According to ML-r2SCAN+rVV10, ML HfS₂/Td-WTe₂ has an unrelaxed W_sep of 0.25 J/m2.